1. FeSn(LaO3)2 in No. 148, (01-1-1)-oriented surface: an ML model of the study of adsorption in HSE06 (starting from r²SCAN's structures) energy of adsorption of H2O from the Heyd–Scuseria–Ernzerhof (HSE06) functional -0.91 eV
2. La2Hg5Sn3 in No. 65, (010)-oriented surface: an ML model of the study of adsorption in HSE06+D4 (starting from r²SCAN+rVV10's structures) energy of adsorption of CO from the D4-corrected HSE06 hybrid functional -0.31 eV
3. Hf4GaC2 in No. 63, (130)-oriented surface: ML-RPBE OH adsorption energy using the revised PBE functional of Hammer, Hansen and Nørskov -2.13 eV
4. NaYP2S6 in No. 2, (112)-oriented surface: ML-r2SCAN meta-GGA DFT-r2SCAN adsorption energy of atomic hydrogen 0.92 eV
5. Ru2Co in No. 63, (010)-oriented surface: ML-RPBE DFT (RPBE) adsorption energy for S* -2.10 eV
6. TiSnO4 in No. 65, (100)-oriented surface: ML-RPBE DFT (RPBE) adsorption energy for H* -0.95 eV
7. Y4Au2ThTe8 in No. 3, (031)-oriented surface: ML-RPBE DFT (RPBE) adsorption energy for S* -1.53 eV
8. Ca4Ni3Cu in Pmm2, (100) surface: ML-RPBE DFT (RPBE) adsorption energy for O* -1.64 eV
9. Ti6AlSb2 in No. 189, (22-41)-oriented surface: ML-r2SCAN meta-GGA DFT-r2SCAN adsorption energy of atomic sulfur -3.88 eV
10. La3Rh4Ga4 in No. 217, (100)-oriented surface: ML-RPBE DFT (RPBE) adsorption energy for C* 2.24 eV
11. Ba8ZnCd3Ni8 in Cmmm, (010) surface: ML-r2SCAN meta-GGA E_ads of OH (r2SCAN) -1.93 eV
12. Y3CdN in No. 74, (103)-oriented surface: ML-r2SCAN meta-GGA DFT-r2SCAN adsorption energy of atomic hydrogen -1.10 eV
13. Zr2PdC in Cmcm, (110) surface: ML-r2SCAN meta-GGA DFT-r2SCAN adsorption energy of atomic hydrogen -0.94 eV
14. La6Zn13O in No. 140, (001)-oriented surface: ML-RPBE DFT (RPBE) adsorption energy for Cl* -2.54 eV
15. CaRu2Mn2 in No. 139, (001)-oriented surface: ML-r2SCAN meta-GGA DFT-r2SCAN adsorption energy of atomic fluorine -2.56 eV
16. MgIr2 in No. 227, (111)-oriented surface: ML-r2SCAN meta-GGA E_ads of CO (r2SCAN) -2.55 eV
17. Mg2As2O7 in P-3, (3-2-12) surface: ML-r2SCAN meta-GGA E_ads of OH (r2SCAN) 1.81 eV
18. FeCo3P4 in No. 123, (102)-oriented surface: ML-r2SCAN meta-GGA DFT-r2SCAN adsorption energy of atomic hydrogen -0.26 eV
19. Bi2NbO5 in No. 2, (001)-oriented surface: an ML model of the study of adsorption in HSE06+D4 (starting from r²SCAN's structures) energy change on fluorine adsorption using the HSE06 hybrid functional with Grimme's D4 dispersion -0.97 eV
20. Ca7Ge3N2 in No. 65, (041)-oriented surface: an ML model of the study of adsorption in HSE06+D4 (starting from r²SCAN's structures) energy change on fluorine adsorption using the HSE06 hybrid functional with Grimme's D4 dispersion -2.93 eV
21. Sc3Ag2 in P4/mmm, (110) surface: ML-r2SCAN meta-GGA DFT-r2SCAN adsorption energy of atomic oxygen -3.68 eV
22. TiV2C3 in No. 71, (010)-oriented surface: an ML model of the study of adsorption in HSE06 (starting from r²SCAN's structures) Ead of H using HSE06 -0.09 eV
23. AgCuZnBiTe4 in No. 82, (100)-oriented surface: ML-BEEF-vdW, on RPBE's structures N adsorption energy (BEEF-vdW) 1.71 eV
24. Au2PbP2 in No. 63, (130)-oriented surface: an ML model of the study of adsorption in HSE06 (starting from r²SCAN's structures) Ead of S using HSE06 -0.46 eV
25. Ag2MgO4 in I41/amd, (100) surface: an ML model of the study of adsorption in HSE06+D4 (starting from r²SCAN's structures) energy of adsorption of OH from the D4-corrected HSE06 hybrid functional 1.26 eV
26. calcium iridate (CaIrO3) in No. 12, (100)-oriented surface: ML-RPBE DFT (RPBE) adsorption energy for Cl* -0.81 eV
27. diiron arsenide (Fe2As) in No. 216, (511)-oriented surface: ML-RPBE OH adsorption energy using the revised PBE functional of Hammer, Hansen and Nørskov -0.20 eV
28. Fe3Co3Pt2 in No. 166, (11-20)-oriented surface: ML-r2SCAN meta-GGA DFT-r2SCAN adsorption energy of atomic hydrogen -0.63 eV
29. nickel(II) chromate (NiCrO4) in No. 63, (011)-oriented surface: an ML model of the study of adsorption in HSE06+D4 (starting from r²SCAN's structures) energy of adsorption of NH3 from the D4-corrected HSE06 hybrid functional -1.37 eV
30. Ni3Pt2B2 in No. 65, (010)-oriented surface: an ML model of the study of adsorption in HSE06+D4 (starting from r²SCAN's structures) energy change on hydrogen adsorption using the HSE06 hybrid functional with Grimme's D4 dispersion -0.64 eV
31. Sc4PdAl12 in No. 229, (111)-oriented surface: ML-r2SCAN meta-GGA DFT-r2SCAN adsorption energy of atomic hydrogen -0.55 eV
32. CdGaPS in No. 29, (010)-oriented surface: ML-r2SCAN meta-GGA DFT-r2SCAN adsorption energy of atomic chlorine 0.10 eV